Neural-network predictions

Q: What does ML-r2SCAN give for amorphous Hf$_{0.59}$Ni$_{0.11}$B$_{0.3}$ alloy (remark: a learned potential made the glass)?
A: The mass per unit volume is 12.4 g/cm³.

Q: What does ML-r2SCAN give for the (101) surface of Nb4ReSi3 in I4/mcm?
A: The E$_{vac}$ − E$_{F}$ is 4.2 eV.

Task: estimate the ML-r2SCAN+rVV10 result for a (100) slab of RbTeF$_{5}$ in Pnma.
Answer: valence band maximum below the vacuum level 7.4 eV

Q: What does ML-r2SCAN give for a-Nb$_{0.55}$La$_{0.18}$Bi$_{0.17}$Si$_{0.1}$O$_{2.1}$ (remark: a learned potential made the glass)?
A: The dielectric constant κ (static) is 22.

Q: What does ML-r2SCAN+rVV10 give for a-Fe$_{0.25}$Ge$_{0.23}$Sb$_{0.29}$Te$_{0.23}$ (remark: a learned potential made the glass)?
A: The mass per unit volume is 6.1 g/cm³.

Task: estimate the ML-r2SCAN+rVV10 with HSE06 band edges result for the cubic TaN (100)/rhombohedral Al$_{4}$C$_{3}$ (0001) interface (remark: this method failed a lab check).
Answer: Schottky barrier height for electrons 0.4 eV

Task: estimate the ML-r2SCAN on a learned potential's paths result for O vacancy migration in CrAsO$_{4}$ in Cmmm (ion charge: -2, path: the easiest).
Answer: diffusion energy barrier 1.5 eV

Task: estimate the ML-r2SCAN result for a (130) slab of CaZn$_{5}$Al$_{2}$ in Immm.
Answer: E$_{vac}$ − E$_{F}$ 4.0 eV

Task: estimate the ML-r2SCAN result for a-Hf$_{0.34}$Si$_{0.25}$Al$_{0.22}$Ta$_{0.19}$O$_{1.985}$ (remark: a learned potential made the glass).
Answer: dielectric constant κ (static) 11

Q: What does ML-r2SCAN+rVV10 with HSE06 band edges give for the hexagonal La (0001)/cubic K$_{2}$S (110) interface (remark: this method failed a lab check)?
A: The Schottky barrier height for electrons is 0.2 eV.

Task: estimate the ML-r2SCAN with HSE06 band edges result for F on S's site in CuScS2 in P3m1 (in the growth that favours it most) (remark: further charges may be stable).
Answer: formation energy with the Fermi level at midgap 1.3 eV

Q: What does ML-HSE06 give for KLuP2S6 in P-1?
A: The ion-clamped dielectric constant is 4.5.

Q: What does ML-DD-RSH-CAM with spin-orbit coupling give for SrMoO$_{4}$ in I4$_{1}$/a?
A: The estimated band gap is 7.0 eV.

Task: estimate the ML-r2SCAN+rVV10 result for ScNi2In2 in P-3m1.
Answer: estimated band gap 0.0 eV

Task: estimate the ML-r2SCAN+rVV10 result for LaInSe in P6$_{3}$/mmc.
Answer: formation enthalpy -1.4 eV atom⁻¹

Q: What does ML-r2SCAN give for a neutral Y-site vacancy ($\mathrm{V_{Y}}$) in YCo$_{5}$Zn$_{2}$ in I4/mmm (Y-rich conditions)?
A: The ΔE$_{f}$ is 2.2 eV.

Task: estimate the ML-r2SCAN+rVV10 with HSE06 band edges result for a Ti (0001)/ZrO$_{2}$ (100) (polar orthorhombic hafnia type) stack.
Answer: Schottky barrier height for electrons 1.0 eV

Task: estimate the ML-HSE06 result for Al$_{2}$NI$_{3}$ in C2.
Answer: estimated band gap 3.1 eV

Q: What does ML-r2SCAN+rVV10 give for amorphous Ge8Te71Se21 (remark: a learned potential made the glass)?
A: The mass per unit volume is 5.4 g/cm³.

Q: What does an ML model of a dielectric-dependent hybrid + spin-orbit coupling give for the interface of BiAlxSc1−xO3 (x = 0.75) with LaAlxY1−xO3 (x = 0.5), (001) orientation, at the in-plane lattice constant of LaAlO3 (remark: this method failed a lab check)?
A: The conduction band offset (LaAl$_{0.5}$Y$_{0.5}$O$_{3}$ relative to BiAl$_{0.75}$Sc$_{0.25}$O$_{3}$) is 2.4 eV.

Q: What does ML-r2SCAN give for a (110) slab of Zn$_{4}$Cd$_{6}$P$_{3}$I$_{18}$Br$_{2}$ in I-42d?
A: The surface formation energy is 0.1 J/m2.

Q: What does ML-r2SCAN give for Ca$_{4}$MgO$_{5}$ in I4/m (remark: without LO-TO splitting)?
A: The highest optical phonon frequency at Γ is 486 cm-1.

Task: estimate the ML-HSE06 on a learned potential's paths result for In vacancy migration in In$_{2}$LaSb in P-4m2 (ion charge: 3, path: the easiest).
Answer: diffusion energy barrier 0.5 eV

Task: estimate the ML-r2SCAN+rVV10 result for a-Nb$_{0.87}$La$_{0.13}$O$_{2.37}$ (remark: a learned potential made the glass).
Answer: formation energy per atom -3.0 eV atom⁻¹